# Properties predicted by machine learning for real and hypothetical materials (not calculations)

ML-r²SCAN+rVV10 with HSE06 band edges run on Zr(0001)/B-type pentoxide-structured Ta2O5(110) interface finished: φ_Bn = 0.63 eV
ML-r2SCAN run on cubic PdPtCu6 (Fm-3m) finished: bare plasma frequency ω_pl = 6.09 eV
ML-r2SCAN run on Sn3Ga/SiO2 stack (remark: a learned potential made the glass; this method failed a lab check) finished: effective work function = 4.17 eV
ML-r²SCAN with hybrid band edges run on Zr0.7Si0.3O1.45N0.36/4H-SiC interface (remark: a learned potential made the glass; this method failed a lab check) finished: CBO (Zr0.7Si0.3O1.45N0.36 − 4H-SiC) = 0.45 eV